Machine-learning estimates.

Task: estimate the ML model of a learned potential result for amorphous Sr49As36Ta15 oxide.
Answer: density 4.81 g/cm³

Task: estimate the ML model of a dielectric-dependent hybrid with spin–orbit coupling result for the PbHfxTi1−xO3 (x = 0.75)/KTaxNb1−xO3 (x = 0.5) interface, (001) orientation, at the in-plane lattice constant of NdScO3 (remark: this method failed a lab check).
Answer: hole barrier from the first layer into the second 0.87 eV

Q: What does ML-PBEsol give for B3Nb2Zr (space group P-3m1, No. 164)?
A: The phonon-limited resistivity at 300 K is 13.6 μΩ cm.

Task: estimate the ML-r²SCAN result for N16Na32NbO2Ta3 (space group P-1, No. 2).
Answer: electron effective mass 0.44 electron masses

Q: What does ML-r²SCAN give for Na3O6Te2Tl (space group P-3, No. 147)?
A: The electron effective mass is 0.98 electron masses.

Q: What does ML-r²SCAN give for La4O12Zr3 (space group P-1, No. 2) (at 300 kelvin)?
A: The isotopically pure lattice thermal conductivity is 4.7 W/(m K).

Q: What does an ML model of a dielectric-dependent hybrid with spin–orbit coupling give for the LaLuxY1−xO3 (x = 0.5)/BaSnxTi1−xO3 (x = 0.25) interface, (001) orientation, at the in-plane lattice constant of NdScO3 (remark: this method failed a lab check)?
A: The electron barrier from the first layer into the second is -3.46 eV.

Q: What does ML-r²SCAN give for amorphous Co43Fe36Mo21 (remark: a learned potential made the glass; the modulus is about 15% above a fully relaxed glass's)?
A: The Young's modulus is 163 GPa.

Q: What does ML-r²SCAN give for Ba6S2Se3Te (space group Pbam, No. 55) (at 300 kelvin)?
A: The isotopically pure lattice thermal conductivity is 2.66 W/(m K).

Task: estimate the ML model of a learned potential result for amorphous Y49Si41La10 oxynitride with 17% N.
Answer: density 4.44 g/cm³

Task: estimate the ML-HSE06 result for the (100) surface of B2Na5O13P3 (space group P21, No. 4) (from the bulk band edges).
Answer: ionization energy 7.21 eV

Task: estimate the ML-HSE06 with spin–orbit coupling result for the ZnxCd1−xSe (x = 0.25)/ZnSe1−xTex (x = 0.75) interface, (001) orientation, at the in-plane lattice constant of InP (remark: this method failed a lab check).
Answer: electron barrier from the first layer into the second 1.08 eV